monoclinic Ta2O5 (100) contacted by anti-ThCr2Si2-type Gd2BiO2 (001)
functional: ML-r2SCAN+rVV10 with HSE06 band edges
remark: this method failed a lab check; 4f levels left out
electron barrier: 0.33 eV

LaZn5 on InGaAs2(001)
functional: ML-r2SCAN meta-GGA
interface energy: -0.11 J/m²

wurtzite-derived Mg2PN3 (100) contacted by body-centered tetragonal In (101)
functional: ML-r2SCAN+rVV10 with HSE06 band edges
remark: this method failed a lab check
electron barrier: 3.09 eV

Cu3Rh4Ir2 [C2/m, #12]
functional: ML-HSE06 hybrid DFT
estimated band gap: 0.00 eV

CoAl(110) on AlF3(01−12) (rhombohedral trifluoride structure)
functional: ML-r2SCAN+rVV10
remark: this method failed a lab check
work of separation: 0.43 J/m²

amorphous Si43Bi28Nb21B8 oxynitride with 46% N
functional: ML-r2SCAN+rVV10
remark: a learned potential made the glass
density: 5.04 g/cm³

Ba2MnRuS6 [C2/m, #12], (201) slab
functional: an ML model of the study of adsorption in HSE06 (starting from r2SCAN+rVV10's structures)
adsorption energy of H by HSE06: -0.42 eV

cubic Pd3Sn (100) on marcasite-type OsSb2 (110), fit 3
functional: ML-r2SCAN+rVV10
remark: this method failed a lab check
work of separation: 2.60 J/m²

RhGa on 6H-SiC(000-1)
functional: ML-r2SCAN meta-GGA
interface energy: 1.48 J/m²

Co21Ni11SnB6 [P6322]
functional: ML-r2SCAN meta-GGA
shear modulus: 84 GPa

Be2AlSnN3 [R3m, #160]
functional: ML-HSE06 hybrid DFT
estimated band gap: 1.60 eV

Cs4ICl3 [Cmmm, #65]
functional: ML-r2SCAN+rVV10
hole mass: 3.7 m_e

Mn4TaN5 [C2/m], (31-2) surface
functional: ML-RPBE
adsorption energy of OH by RPBE: -0.33 eV

Si2ZnB2 [I4/mmm, #139]
functional: ML-r2SCAN meta-GGA
phonon-limited resistivity at 300 K: 15.2 μΩ cm

KMgCd6As2P5 [C2/m, #12]
functional: ML-r2SCAN+rVV10
mean electron mass: 0.263 m_e

amorphous Ge16As15Te69
functional: ML-r2SCAN+rVV10
remark: a learned potential made the glass
formation energy: 0.09 eV/atom

Ga2Se3 [I41md], Ti on Se's site
functional: ML-HSE06 hybrid DFT
remark: further charges may be stable
transition level above valence band (0/-1): 1.82 eV

amorphous Ge40Si12S48
functional: ML-r2SCAN+rVV10
remark: a learned potential made the glass
density: 3.26 g/cm³

Ag2InGaSe4 [I-4]
functional: ML-r2SCAN+rVV10
bulk modulus: 57 GPa

amorphous HfO2/LaRh interface, interfacial oxygen 7 nm⁻²
functional: ML-r2SCAN meta-GGA
remark: a learned potential made the glass
unrelaxed work of separation: 3.34 J/m²

amorphous Ge13Si59Se21Bi7
functional: ML-r2SCAN+rVV10
remark: a learned potential made the glass
formation energy: 0.02 eV/atom

amorphous HfO2/IrMo interface
functional: ML-r2SCAN meta-GGA
remark: a learned potential made the glass
unrelaxed work of separation: 2.82 J/m²

Ba2DyV3Mo3O20 [Cmmm, #65]
functional: ML-r2SCAN meta-GGA
remark: 4f levels left out
estimated band gap: 3.06 eV

SrTe3O8 [P42/m], neutral Te vacancy, Te-rich
functional: ML-r2SCAN meta-GGA
defect formation energy: 6.27 eV